Estimated by a model fitted to DFT

We ran ML-predicted r²SCAN+rVV10 on gold(111) (Fm-3m)/argon(100) (Fm-3m) (remark: this method failed a lab check: work of separation) and found that its work of separation is 0.2 J/m².